Machine-learning estimates, not calculations

Q: What does ML-r²SCAN+rVV10 give for a film of I4/mmm Bi2O2Se(101) on P-3m1 Tm2O2S(0001)?
A: The W_sep is 0.56 J/m2.

Q: What does ML-r²SCAN+rVV10 give for a film of R-3 CaSnO3(10-14) on P2_13 ZrOS(110)?
A: The W_sep is 1.97 J/m2.

Task: estimate the ML-r²SCAN+rVV10 result for Pm-3m YbIn(100) on I4/mmm In(101).
Answer: W_sep 1.7 J/m2

Q: What does ML-r²SCAN+rVV10 give for a film of Pnma AlO2H(100) on R-3m KSmS2(10-14)?
A: The W_sep is 0.52 J/m2.

Task: estimate the ML-r²SCAN+rVV10 result for a film of P6_3/mmc Sr(0001) on C2/m TaSb2(001).
Answer: W_sep 2.14 J/m2

Q: What does ML-r²SCAN+rVV10 give for a film of R-3m LaCuO2(11-20) on P-3m1 MgCl2(0001)?
A: The W_sep is 0.27 J/m2.

Task: estimate the ML-r²SCAN+rVV10 result for Re(0001) deposited on TiSi(210) (remark: this method has passed no lab check, and failed one on pairs that react).
Answer: W_sep 4.23 J/m2

Task: estimate the ML-r²SCAN+rVV10 result for a film of Im-3m W(110) on I4_1/amd SrCu2O2(100) (remark: this method failed a lab check: work of separation).
Answer: W_sep 2.12 J/m2

Task: estimate the ML-r²SCAN+rVV10 result for a film of P4/mmm CoPt(101) on Cmcm ScGe(111).
Answer: W_sep 3.04 J/m2

Task: estimate the ML-r²SCAN+rVV10 result for I4/mmm WSi2(001) on I4/mmm Pr2O2Te(101) (remark: this method failed a lab check: work of separation).
Answer: W_sep 1.11 J/m2

Task: estimate the ML-r²SCAN+rVV10 result for a film of P4/mmm BaNb7O9(001) on Fm-3m Li2S(111) (remark: this method failed a lab check: work of separation).
Answer: W_sep 0.72 J/m2

Q: What does ML-r²SCAN+rVV10 give for F-43m BAs(110) on F-43m CuI(110)?
A: The W_sep is 0.32 J/m2.

Q: What does ML-r²SCAN+rVV10 give for a film of Fm-3m YH2(111) on I4/mmm Mn2Au(001)?
A: The W_sep is 1.98 J/m2.

Q: What does ML-r²SCAN+rVV10 give for a film of I4_1/amd Sn(101) on P6_3/mmc LiNbO2(0001) (remark: this method failed a lab check: work of separation)?
A: The W_sep is 0.77 J/m2.

Q: What does ML-r²SCAN+rVV10 give for P6422 TaSi2(10-10) on Im-3m V(100)?
A: The W_sep is 4.59 J/m2.

Task: estimate the ML-r²SCAN+rVV10 result for Im-3m Ta(110) on P42/mnm MgF2(101) (remark: this method failed a lab check: work of separation).
Answer: W_sep 0.96 J/m2

Task: estimate the ML-r²SCAN+rVV10 result for a film of F-43m InP(110) on P4/nmm BiOI(001).
Answer: W_sep 0.25 J/m2

Q: What does ML-r²SCAN+rVV10 give for a film of Pm-3m PrMg(111) on P-6m2 WN(10-10)?
A: The W_sep is 2.65 J/m2.

Q: What does ML-r²SCAN+rVV10 give for a film of C2 Ni5Ge3(100) on Pnma PtSi(100)?
A: The W_sep is 3.53 J/m2.

Q: What does ML-r²SCAN+rVV10 give for a film of Pm-3m TmMg(110) on Pnma LaGaO3(100) (remark: this method failed a lab check: work of separation)?
A: The W_sep is 2.69 J/m2.

Task: estimate the ML-r²SCAN+rVV10 result for a film of P6_3/mmc Mg(0001) on R-3m KSmS2(0001) (remark: this method failed a lab check: work of separation).
Answer: W_sep 0.16 J/m2

Q: What does ML-r²SCAN+rVV10 give for Fe(110) deposited on Sr-terminated SrHfO3(010) (remark: this method failed a lab check: a work of adhesion's change between two substrates)?
A: The W_sep is 1.45 J/m2.

Task: estimate the ML-r²SCAN+rVV10 result for Pm-3m CsHgF3(100) on Fm-3m MgS(100).
Answer: W_sep 1.48 J/m2

Task: estimate the ML-r²SCAN+rVV10 result for R-3 BaSnF6(10-10) on Fm-3m KI(100).
Answer: W_sep 0.29 J/m2

Task: estimate the ML-r²SCAN+rVV10 result for a film of Pm-3m TiRu(100) on Fd-3m YRh2(100).
Answer: W_sep 4.27 J/m2

Q: What does ML-r²SCAN+rVV10 give for a film of Pnma PrScO3(001) on Cmce BaB2Se6(001)?
A: The W_sep is 0.54 J/m2.

Q: What does ML-r²SCAN+rVV10 give for a film of P6/mmm ThIr5(0001) on Fm-3m Al(111)?
A: The W_sep is 5.24 J/m2.

Task: estimate the ML-r²SCAN+rVV10 result for a film of P4_2/mnm Ti2N(111) on P4_2/mmc PtS(101) (remark: this method failed a lab check: work of separation).
Answer: W_sep 3.53 J/m2

Task: estimate the ML-r²SCAN+rVV10 result for Ag(111) deposited on AlN(10−10) (remark: this method failed its lab check).
Answer: W_sep 1.52 J/m2

Task: estimate the ML-r²SCAN+rVV10 result for a film of P6_3/mmc NiAs(10-10) on Pm-3n W(110).
Answer: W_sep 4.3 J/m2

Task: estimate the ML-r²SCAN+rVV10 result for W(110) on MoSi2(001) (molybdenum disilicide structure) (remark: this method has passed no lab check, and failed one on pairs that react).
Answer: W_sep 4.83 J/m2

Q: What does ML-r²SCAN+rVV10 give for a film of Pm-3n Mo3Ge(100) on P6_222 TaGe2(10-11)?
A: The W_sep is 3.77 J/m2.